Q: What does ML-r²SCAN give for Si(CN2)2 in Pn-3m?
A: The vibrational Helmholtz free energy at 298 K is 104 meV atom⁻¹.

Task: estimate the ML-r²SCAN result for B3Fe8Ge2MgTa9 in Immm, #71.
Answer: average sound speed v_avg 3.4 km s⁻¹

Q: What does ML-r2SCAN+rVV10 give for La4N2SSb2 in C2/m, #12?
A: The universal elastic anisotropy (AU) is 1.7.

Task: estimate the ML-r²SCAN result for CsLi2NO3S in P2_1/c, #14.
Answer: vibrational Helmholtz free energy at 600 K -40 meV atom⁻¹

Task: estimate the ML-r²SCAN result for intermetallic V4RuPt7 in Cmm2, #35.
Answer: density of states at the Fermi level with spin-orbit coupling 0.7 per eV per atom

Task: estimate the ML-r²SCAN result for Br2F4Ra3 in I4/mmm, #139.
Answer: effective mass of electrons in the (001) plane 0.4 m_e

Q: What does ML-r²SCAN give for CeGe2Pd2Zn in Cm, #8?
A: The width of the hyperbolic region is 0.00 eV.

Task: estimate the ML-r2SCAN+rVV10 result for As3Ba6N in P1, #1.
Answer: splitting of the top two valence bands 0.03 eV

Q: What does ML-r²SCAN give for Al6Zn5 in I-42d?
A: The average imaginary part of the interband relative permittivity (800–2500 nm) is 94.

Task: estimate the ML-r²SCAN result for Zr4Mn6In6Ni11Sn12 in P312.
Answer: C_abs/V of a small sphere in water (700–1350 nm) 5.2 μm²/μm³

Task: estimate the ML-r²SCAN result for Sc8CIn3Se3 in R-3m.
Answer: CIELAB lightness L* 73

Task: estimate the ML-DD-r2SCANH with spin-orbit coupling result for ErO6SeY in P-1, #2 (remark: 4f levels left out).
Answer: difference between the lowest direct and fundamental band gaps (E_dir − Eg) in DD-r2SCANH 0.03 eV

Q: What does ML-r²SCAN give for AsO11Tl3V2 in P3, #143?
A: The birefringence δ is 0.11.

Task: estimate the ML-HSE result for SrRuCaH4 in P321.
Answer: below-bandgap Fresnel reflectance 0.16

Q: What does ML-r2SCAN+rVV10 give for K2PbThTe4 (potassium lead thorium telluride) in P2/m, #10?
A: The Poisson ratio is 0.26.

Task: estimate the ML-HSE result for Y11InAl12N24 (yttrium indium aluminum nitride) in Pm, #6.
Answer: estimated E_gap with SO coupling 3.1 eV